* Ga₂CuKO₄ (space group P6̄m2), oxygen interstitial (Oᵢ), in the growth environment that most promotes this defect: ML-r2SCAN with HSE06 band edges (remark: further charges may be stable) ΔHf (EF = E_VBM + Eg/2) 1.45 eV
* Bi₂SrSe₄(013) (space group Imma): ML-r2SCAN+rVV10 IP 5.11 eV
* Re₂V₂SN (space group P4/mmm): ML-r²SCAN average linear thermal expansion coefficient at room temperature 6.9 ppm/°C
* Ga₂Ir₂V₂Zr (space group R3̄m): ML-r²SCAN intraband plasma frequency 2.27 eV
* Cr₂Sr₃O₈ (space group C2/m): ML-r²SCAN formation energy from the elements -2.69 eV/atom
* Tc₃Sr₂CdO₉ (space group P6₃/mmc): ML-HSE predicted bandgap energy 2.76 eV
* LiRhS2 (space group R-3m): ML-r2SCAN+rVV10 predicted bandgap energy 1.17 eV
* BaGa/a-ZrO₂: ML-r²SCAN (remark: a learned potential made the glass; this method failed a lab check) effective work function (EWF) 3.53 eV